These calculated values have been blurred a little, so none is exact

A complex of a phosphorus atom occupying a silicon site and a vacant oxygen site in α-quartz SiO2 was studied in approximate HSE06 (remark: P_Si–v_O(+3) may not be converged), where its energy released by the reaction P_Si(+1) + v_O(+2) → P_Si–v_O(+3) equals -1.78 eV.